# Approximate values from a learned model for real and hypothetical materials

We ran ML-r2SCAN, quasi-harmonic to first order on NiRu₂As₂ (space group C2/m) and found that its mean linear thermal expansion coefficient at 300 K from r2SCAN is 9.5 10⁻⁶/K.
We ran ML-r2SCAN, quasi-harmonic to first order on Ni₁₅GaGe₄ (space group P4/mmm) and found that its mean linear thermal expansion coefficient at 300 K from r2SCAN is 11.8 10⁻⁶/K.
We ran ML-r2SCAN, quasi-harmonic to first order on ZnSi₄Sn₄S (space group R3m) and found that its mean linear thermal expansion coefficient at 300 K from r2SCAN is 6.0 10⁻⁶/K.
When La2Zn15Ru2Rh (space group R-3m) is calculated with ML-r2SCAN, quasi-harmonic to first order, the mean linear thermal expansion coefficient at 300 K from r2SCAN is 14.6 10⁻⁶/K.
When CSb₇ (space group P3̄m1) is calculated with ML-r²SCAN, the average linear thermal expansion coefficient at 300 K is 12.1 10⁻⁶/K.
We ran ML-r²SCAN on LiAlS₂ (space group I4̄2d) and found that its average linear thermal expansion coefficient at 300 K is 9.2 10⁻⁶/K.
We ran ML-r2SCAN, quasi-harmonic to first order on BaMgBiI (space group P3̄m1) and found that its mean linear thermal expansion coefficient at 300 K from r2SCAN is 17.9 10⁻⁶/K.
When CaCo₂Si₂ (space group I4/mmm) is calculated with ML-r²SCAN, the average linear thermal expansion coefficient at 300 K is 9.7 10⁻⁶/K.
We ran ML-r2SCAN, quasi-harmonic to first order on Al₄As₂Se₃ (space group I4/mmm) and found that its mean linear thermal expansion coefficient at 300 K from r2SCAN is 9.2 10⁻⁶/K.
When Zn₆BiSb (space group Pm3̄) is calculated with ML-r2SCAN, quasi-harmonic to first order, the mean linear thermal expansion coefficient at 300 K from r2SCAN is 23.6 10⁻⁶/K.
When CaV₂Ga₆Sn₆O₂₁ (space group Pbcn) is calculated with ML-r²SCAN, the average linear thermal expansion coefficient at 300 K is 6.4 10⁻⁶/K.
We ran ML-r²SCAN on Cr₅SiB₂ (space group I4/mcm) and found that its average linear thermal expansion coefficient at 300 K is 8.4 10⁻⁶/K.